Surrogate-model predictions

Cmcm FeAl6(100) on Fm-3m Pb(110) by surrogate r2SCAN+rVV10 → work of separation 1.21 J/m²